Rough figures, taken from calculations and perturbed at random.

The entry for Al migration by the interstitial mechanism in CaF2 (Fm-3m, fluorite-type, charge +1) records the approximate hybrid DFT (HSE06) migration barrier (in all three dimensions) as 0.9 eV.
Within the approximate r2SCAN+rVV10 with HSE06 band edges approximation, the hole barrier for 1L-GaSe in contact with IrO2(110) (remark: this method failed a lab check: a barrier's change between two contacts, against spectra) takes the value about 0.17 eV.
Applied to 6H SiC(0001)B covered by Ti2AlC(0001) (remark: this method failed a lab check: a barrier's change between two metals on one substrate), approximate r2SCAN+rVV10 with HSE06 band edges gives the hole barrier as 2.5 eV.
For reference, the approximate PBE0 binding energy (positive if they attract) (S_O(+2) + F_i(-1) → S_O–F_i(+1)) for S on O's site next to interstitial F in monoclinic HfO2 (P21/c) (remark: S_O–F_i can rearrange into a lower defect; F_i can rearrange into a lower defect) is 1.96 eV.
The value we adopt for the approximate DFT (r2SCAN) upper bound on the migration barrier (in all three dimensions) of interstitial vanadium diffusion in tetragonal SnO (2+ charge state, unpaired electrons: 3) is about 2.0 eV.
Within the approximate DFT (r2SCAN) approximation, the conduction band offset (Al0.5Ga0.5As less GaAs) for the Al0.5Ga0.5As/GaAs(001) heterojunction takes the value about 0.2 eV.
Approximate DFT (r2SCAN) puts the lowest energy found relative to the nearest pair (charge 0, 2.95 Å apart) for Sn on C's site next to Sn on C's site in C (Fd-3m) (remark: Sn_C–Sn_C(0) may not be converged) at -5.17 eV.
If approximate DFT (r2SCAN) is used for an interstitial H atom paired with an interstitial H atom in HfZrO4 (#7, ordered alloy), the resulting binding energy (positive if they attract) (H_i(+1) + H_i(+1) → H_i–H_i(+2)) is -0.4 eV.
[approximate hybrid DFT (HSE06)] The binding energy (positive if they attract) (between neutral defects) for C on O's site next to interstitial Li in β-Ga2O3 (C2/m) is about 0.98 eV.
Modelling a vacancy of N next to a vacancy of Si in beta-Si3N4 (P63/m) (remark: v_Si can rearrange into a lower defect) with approximate hybrid DFT (HSE06), one finds that the binding energy (positive if they attract) (between neutral defects) is about 5.33 eV.
When Ti replacing Mo paired with a Mo monovacancy in 2H-MoS2 is treated with approximate hybrid DFT (HSE06), the binding energy (positive if they attract) (between neutral defects) is 1.08 eV.
Note on B on Si's site next to C on Si's site in alpha-quartz SiO2 (P3221): transition level above valence band (0/-1) with approximate PBE0 is 4.04 eV.
Going by approximate r2SCAN+rVV10 with HSE06 band edges, the valence offset (film less substrate) for a film of Si2N2O(100) on InN(10-10) should be -1.19 eV.
This section concerns the junction between LaScO3 and KSb0.75Ta0.25O3, strained to KSbO3 (001) (remark: this method failed a lab check: barrier for electrons), whose electron barrier from the first layer into the second in approximate dielectric-dependent hybrid + spin-orbit coupling is about -3.5 eV.
The approximate r2SCAN+rVV10 with HSE06 band edges electron barrier from the lower sheet into the upper for a BiOCl/InOBr heterobilayer is about -0.42 eV.
The transition level above valence band (+2/0) that approximate DFT (r2SCAN) assigns to C replacing N paired with antisite Si on the N sublattice in beta-Si3N4 (remark: the host may rearrange around C_N–Si_N(+2)) is about 0.16 eV.
At the approximate r2SCAN+rVV10 level, the unrelaxed work of separation for 1L-antimonene in contact with TaN(100) (remark: the sheet didn't stay whole) is 1.96 J/m².
